Machine-learning estimates, not calculations

Task: estimate the ML-estimated DFT-HSE06 result for interstitial Cu next to a Pd substitutional in c-Si (remark: shallow levels aren't counted).
Answer: donor level (0/+) above E_v 0.48 eV